# Estimates from a network trained on simulations for materials that may not exist (not first-principles results)

We ran ML-r²SCAN+U shifted to the HSE06 gap on Hf₂GeO₆ in #150 and found that its refractive index at long wavelengths is 2.0.